Approximate values from a learned model for possibly hypothetical materials (not first-principles results)

We ran ML-r2SCAN, without spin-orbit coupling, over all directions on Ba2CaO3 (C2/c) and found that its conduction-band effective mass is 0.82 m₀. We ran ML-r2SCAN+rVV10 on monoclinic Li2PbThSe4 (P2/m, No. 10) and found that its conduction-band effective mass is 0.77 m₀. We ran ML-r2SCAN on triclinic Mg2Tl12In2Te9O31 (P-1, No. 2) and found that its conduction-band effective mass is 0.92 m₀. When triclinic C23H14O3 (P-1, No. 2) is calculated with ML-r2SCAN+rVV10, the conduction-band effective mass is 6.7 m₀. When BeSiAs2 (Pna21) is calculated with ML-r2SCAN+rVV10, the conduction-band effective mass is 0.41 m₀. When hexagonal Tl3InO3 (P63/m, No. 176) is calculated with ML-r2SCAN, the conduction-band effective mass is 0.32 m₀. When NaLiFe2O6 (P1) is calculated with ML-r2SCAN+U, the conduction-band effective mass is 3.6 m₀. When rhombohedral NaTa(AlO3)2 (R-3, No. 148) is calculated with ML-r2SCAN, the conduction-band effective mass is 2.9 m₀. We ran ML-r2SCAN+rVV10 on monoclinic Cs2InAs2 (P21/c, No. 14) and found that its conduction-band effective mass is 0.96 m₀. When triclinic Ge14H14FNO2 (P-1, No. 2) is calculated with ML-r2SCAN+rVV10, the conduction-band effective mass is 0.85 m₀. When orthorhombic Sr7GeN6 (Pbcn, No. 60) is calculated with ML-r2SCAN, the conduction-band effective mass is 0.30 m₀. When monoclinic HfI4 (C2/c, No. 15) is calculated with ML-r2SCAN+rVV10, the conduction-band effective mass is 1.95 m₀. We ran ML-r2SCAN on monoclinic TbCuS2 (P21, No. 4) and found that its conduction-band effective mass is 0.60 m₀. We ran ML-r2SCAN+rVV10 on triclinic C16H20N10O8Zn (P-1, No. 2) and found that its conduction-band effective mass is 9.5 m₀. When BaMg3(Ta2O7)2 (P21/c) is calculated with ML-r2SCAN, the conduction-band effective mass is 1.24 m₀. We ran ML-r2SCAN+rVV10 on Hf15SiO32 (P-4m2) and found that its conduction-band effective mass is 1.54 m₀.